Neural-network predictions for possibly hypothetical materials:

Task: estimate the ML-r²SCAN+U result for ZnP3O9 (Cc).
Answer: K_0 45.0 GPa

Task: estimate the ML-r²SCAN result for Ca4Ir7In6 (Im-3m).
Answer: K_0 116 GPa

Q: What does ML-r²SCAN+rVV10 give for Br6GdNa3 (C2)?
A: The K_0 is 17.3 GPa.

Q: What does ML-PBEsol give for Co2Hf8Mo3Re10Zn (C2/m)?
A: The K_0 is 243 GPa.

Q: What does ML-r²SCAN give for KAgS (P4/nmm)?
A: The K_0 is 33.9 GPa.

Q: What does ML-r²SCAN give for Pb3Sc5Si (P63/mcm)?
A: The K_0 is 75 GPa.

Task: estimate the ML-r²SCAN result for Fe8Hf3In3Sc16Zr6 (P3m1).
Answer: K_0 82 GPa

Q: What does ML-r²SCAN+rVV10 give for Li2SnZn (F-43m)?
A: The K_0 is 49.4 GPa.

Task: estimate the ML-r²SCAN+rVV10 result for BiBr4O4Sb3 (Amm2).
Answer: K_0 39.5 GPa

Q: What does ML-r²SCAN give for ZrTeO4 (P21/c)?
A: The K_0 is 60 GPa.

Task: estimate the ML-r²SCAN+rVV10 result for AuCuInBSe4 (Pc).
Answer: K_0 67 GPa

Q: What does ML-r²SCAN give for Al23As23Si2 (P3m1)?
A: The K_0 is 76 GPa.

Q: What does ML-r²SCAN give for CaO2Sc (I41/amd)?
A: The K_0 is 153 GPa.

Task: estimate the ML-r²SCAN+rVV10 result for Be2MgN4W (I-42m).
Answer: K_0 173 GPa

Task: estimate the ML-r²SCAN+rVV10 result for PtSnY (Pnma).
Answer: K_0 121 GPa

Q: What does ML-r²SCAN give for Ag2SnMgS4 (I-4)?
A: The K_0 is 57 GPa.

Q: What does ML-r²SCAN+U give for CuTi2AsO6 (Fm-3m)?
A: The K_0 is 170 GPa.

Task: estimate the ML-r²SCAN result for C2H6N2O (P212121).
Answer: K_0 13.8 GPa

Q: What does ML-r²SCAN+U+rVV10 give for Na3LiFe4O12 (R3)?
A: The K_0 is 95 GPa.

Q: What does ML-r²SCAN+rVV10 give for HfMn2O8W (Cmmm)?
A: The K_0 is 174 GPa.

Q: What does ML-r²SCAN+rVV10 give for HfI2Br2 (F-43m)?
A: The K_0 is 11.6 GPa.

Q: What does ML-r²SCAN give for La5AlInPd3Ru (R-3m)?
A: The K_0 is 67 GPa.

Q: What does ML-r²SCAN give for Ge2Ir3SiTi3 (P-62m)?
A: The K_0 is 220 GPa.

Task: estimate the ML-r²SCAN+D4 result for Ta2Te4V (C2/m).
Answer: K_0 70 GPa

Q: What does ML-r²SCAN give for Hg2O4Te (C2/c)?
A: The K_0 is 54 GPa.

Task: estimate the ML-r²SCAN result for As4Ga3Ni (P-43m).
Answer: K_0 76 GPa

Q: What does ML-r²SCAN give for NiSn4Sr (Pmma)?
A: The K_0 is 52 GPa.

Q: What does ML-r²SCAN+rVV10 give for Co5La12Rh (C2/m)?
A: The K_0 is 26.3 GPa.

Q: What does ML-PBEsol give for CeTa2Ge3 (I4/mmm)?
A: The K_0 is 135 GPa.

Q: What does ML-r²SCAN+rVV10 give for C18H10FeN4 (P-1)?
A: The K_0 is 18.9 GPa.

Q: What does ML-r²SCAN give for RhZrGa (I4/mmm)?
A: The K_0 is 154 GPa.

Q: What does ML-r²SCAN give for Ir2RhSn4 (P4/nmm)?
A: The K_0 is 145 GPa.